These notes report only estimates from a machine-learned model of what the named methods would give, not calculations or measurements. Some random noise has been added.

With the ML-estimated HSE06 functional, the association energy (energy released on pairing, with all species neutral) for SiGe with Al at an interstitial site sitting right next to Cr at a site normally held by Ge works out to 2.6 eV.
In ML-estimated HSE06, the overall cluster binding energy (all species neutral, positive when more stable than the fully separated parts) associated with a vacancy decorated with one B and two Sb on adjacent substitutional sites in germanium is 3.5 eV.
The table lists the ML-estimated HSE06 total neutral-cluster binding energy for a cluster of three Ga substituted next to a vacancy in Ge as 1.66 eV.
ML-estimated HSE06 neutral-pair binding energy for substitutional Ni and the Y_Ge substitutional defect side by side in germanium: 1.8 eV.
ML-estimated HSE06 puts the defect-defect binding energy for the Y_Ge substitutional defect in the first coordination shell of the As-on-Ge substitution in SiGe (F-43m) (remark: all defects neutral) at about 1.36 eV.
Result for a pair of adjacent defects in silicon comprising Li at an interstitial site and substitutional Re, ML-estimated HSE06 level, neutral complex binding energy: 1.52 eV.
With the ML-estimated HSE06 functional, the trap binding energy (last interstitial only, all species neutral, positive if trapped) for the complex formed when the Cr interstitial joins a cluster of two N substituted next to a vacancy in Ge (Fd-3m) works out to 3.7 eV.
When the defect in Ge (Fd-3m) made by adding an interstitial N atom to a vacancy decorated with two Mg on adjacent substitutional sites (remark: all defects neutral) is treated with ML-estimated HSE06, the interstitial trapping energy is 3.9 eV.
We report the ML-estimated HSE06 incremental binding energy (separate cluster and interstitial minus the combined complex, all neutral) for interstitial B held at a vacant site bordered by four Be in substitutional positions in Si (Fd-3m) as about 4.09 eV.
Checked the ML-estimated HSE06 total binding energy (energy released on assembling the neutral cluster from isolated neutral defects) for the vacancy-dopant cluster SnCV in Si (Fd-3m) and got about 1.5 eV.
If ML-estimated HSE06 is used for a vacancy with three Zn on neighbouring lattice sites in Si, the resulting vacancy-dopant cluster binding energy (amount by which the neutral cluster lies below all its isolated neutral parts) is 5.6 eV.
Checked the ML-estimated HSE06 neutral binding energy (referenced to the two isolated neutral defects, positive if pairing is favoured) for the first-neighbour pair formed by S on a host lattice site and substitutional Na on the Si site in Si (Fd-3m) and got 3.3 eV.
If ML-estimated HSE06 is used for the defect in germanium made by adding interstitial H to the Si4V cluster, the resulting interstitial trapping energy (energy before capture minus energy after, neutral charge states throughout) is 1.42 eV.
The ML-estimated HSE06 result for the neutral binding energy (referenced to the two isolated neutral defects, positive if pairing is favoured) of substitutional B immediately neighbouring F at an interstitial site in germanium is 0.85 eV.
Applied to an extra Ta atom between lattice sites bound to the Bi3V cluster in germanium, ML-estimated HSE06 gives the neutral-interstitial binding energy as 1.4 eV.
Checked the ML-estimated HSE06 defect-defect binding energy for the first-neighbour pair formed by the Br_Ge substitutional defect and the Zn_Ge substitutional defect in germanium (remark: all defects neutral) and got about 2.0 eV.
